# Estimates from a network trained on simulations for known or invented materials (not calculations)

| Crystal | Space group | Theory | Lowest of the three principal unscreened plasma energies [eV] |
|---|---|---|---|
| Y6Al2GaPd6 | R3m | ML-r²SCAN | 2.29 |
| S1 Y1 Zr3 | Pnma | ML-r²SCAN | 1.55 |
| Cu1 Si1 Y1 Zn1 | R3m | ML-r²SCAN | 3.49 |
| Ag1 Fe1 Rh2 | P4/mmm | ML-r²SCAN | 4.79 |
| Cu1 Mn2 Pd9 | P4/mmm | ML-r²SCAN | 4.85 |
| Cu5 P1 Sn1 | P4/mmm | ML-r²SCAN | 5.43 |
| Au4 Cu1 Pt1 Zn2 | R-3m | ML-r²SCAN | 6.98 |
| Ti3Mo2Pt | Cmmm | ML-r²SCAN | 4.27 |
| Ni7PdRh4 | Pmmn | ML-r²SCAN | 4.48 |
| Al9 Co1 Si5 Y3 | P-62m | ML-r²SCAN | 2.22 |
| Al13 Zn2 | P-1 | ML-r²SCAN | 9.45 |
| La4Al3Cu | P4/mmm | ML-r²SCAN | 2.72 |